Properties predicted by machine learning for materials that may not exist (not simulated directly)

Ga₃F₈ (No. 5) by ML-r²SCAN -> ΣI_IR 2994 km/mol
Sr3BCNCl2 (Pnma) by ML-r²SCAN -> ΣI_IR 5283 km/mol
Pr₂Hf₂O₅S₂ (No. 139) by ML-r²SCAN -> ΣI_IR 11487 km/mol
Ni₆Al₂O₉ (No. 162) by ML-r2SCAN+U and HSE06 -> ΣI_IR 10203 km/mol
Ge₇TiO₁₆ (No. 1) by ML-r²SCAN -> ΣI_IR 19725 km/mol
SiP₂ (No. 62) by ML-r2SCAN+rVV10 and r2SCAN -> ΣI_IR 414 km/mol
Ba₂LaBr₇ (No. 15) by ML-r²SCAN -> ΣI_IR 1193 km/mol
In2BI3O12 (P422) by ML-r²SCAN -> ΣI_IR 14531 km/mol
ZnCaPtO₄ (No. 74) by ML-r2SCAN+U and HSE06 -> ΣI_IR 3679 km/mol
Na2CdNiF6 (P21/c) by ML-r2SCAN+U and HSE06 -> ΣI_IR 1885 km/mol
Mg₄BeS₅ (No. 82) by ML-r²SCAN -> ΣI_IR 4400 km/mol
CaCr₂O₇ (No. 4) by ML-r²SCAN -> ΣI_IR 6035 km/mol
Na₃Eu(NO₃)(PO₄) (No. 11) by ML-r2SCAN+U and HSE06 -> ΣI_IR 6991 km/mol
Na₂BaCoTa₂O₈ (No. 147) by ML-r2SCAN+U and HSE06 -> ΣI_IR 11337 km/mol
Ca₃Ir₂Se₂S₄ (No. 166) by ML-r2SCAN+rVV10 and r2SCAN -> ΣI_IR 2934 km/mol
Ba₅Te₄Se (No. 156) by ML-r2SCAN+rVV10 and r2SCAN -> ΣI_IR 1594 km/mol
BeSiAsP (Cc) by ML-r²SCAN -> ΣI_IR 1083 km/mol
Zn(VO)2(PO4)2 (P21/c) by ML-r2SCAN+U and HSE06 -> ΣI_IR 16335 km/mol
RbMnCr2Br9 (P-1) by ML-r2SCAN+U+rVV10 and HSE06 -> ΣI_IR 1525 km/mol
MnTiTeO₆ (No. 18) by ML-r2SCAN+U+rVV10 and HSE06 -> ΣI_IR 8828 km/mol
Tl₂MoO₆ (No. 14) by ML-r2SCAN+U and HSE06 -> ΣI_IR 11216 km/mol
NaGe₂N₃ (No. 36) by ML-r²SCAN -> ΣI_IR 5496 km/mol
Ag₂MgGeS₄ (No. 31) by ML-r²SCAN -> ΣI_IR 2138 km/mol
Ba₂LuZrHO₅ (No. 8) by ML-r²SCAN -> ΣI_IR 11417 km/mol